Predictions of a model fitted to DFT for possibly hypothetical materials (not calculations)

ML-r2SCAN+rVV10 with HSE06 band edges run on Pt(001)/MgO(110) finished: electron barrier height = 3.6 eV